At the ML-HSE06 + spin-orbit coupling level, In0.25Al0.125Ga0.625N/In0.1875Ga0.8125N on GaN(0001) (remark: this method failed a lab check) shows a CBO (In0.1875Ga0.8125N relative to In0.25Al0.125Ga0.625N) of 0.0 eV.
According to ML-r²SCAN with hybrid band edges, a-Dy0.7Zr0.3O1.65/gallium nitride (remark: a learned potential made the glass; this method failed a lab check; 4f levels left out) has an electron tunneling barrier of 1.5 eV.
At the ML-r²SCAN+rVV10 with HSE06 band edges level, Fdd2 platinum tetrafluoride (100)/P-4m2 Ga2AsP(100) [zincblende (110)] shows a VBO (PtF4 relative to Ga2AsP) of -1.8 eV.
At the ML-DD-RSH-CAM level, N on O's site in Ga2O3 [Fdd2] (remark: further charges may be stable) shows an E(0/−1) - E_VBM of 4.0 eV.
At the ML-r2SCAN level, orthorhombic AgScGeO4 [Pnma] shows a static dielectric constant ε0 of 13.
According to ML-r2SCAN, tetragonal Mn4Fe10GaP4 [P-4m2] has a bulk modulus of 159 GPa.
At the ML-r²SCAN+rVV10 level, R-3m RbSmO2(10-14) on Fm-3m LaSe(100) (remark: this method failed a lab check) shows an interfacial work of separation of 0.8 J/m^2.
According to ML-r²SCAN+U, triclinic FeMn2(PO4)2 [P-1] has a bulk modulus of 94 GPa.
According to ML-HSE06, trigonal BiAuOS [P3] has a predicted band-gap energy of 1.6 eV.
According to ML-r2SCAN, La2CoFeO6 [Fm-3m] has a mean linear CTE at 300 K of 9 10⁻⁶/K.
At the ML-r²SCAN+U level, monoclinic CaLaCoZrO6 [Pc] shows an average electron effective mass of 1.5 m_e.
According to ML-r2SCAN, tetragonal V5FeC2 [I4/mcm] has a predicted band-gap energy of 0.0 eV.
At the ML model of a dielectric-dependent hybrid + spin-orbit coupling level, β-In0.5Al1.5O3/β-AlGaO3 on a (010) β-In0.5Ga1.5O3 substrate (remark: this method failed a lab check) shows a VBO (β-Al1.5In0.5O3 relative to β-AlGaO3) of -0.3 eV.
According to ML-TASK, triclinic LiBS2 [P1] has a predicted band-gap energy of 3.5 eV.
According to ML-r2SCAN, orthorhombic Fe3N2 (010) [Cmcm] has a workfunction of 4.3 eV.
According to ML-HSE06 + spin-orbit coupling, InAs/In0.4375Ga0.5625Sb on InP(001) (remark: this method failed a lab check) has a VBO (InAs relative to In0.4375Ga0.5625Sb) of -0.9 eV.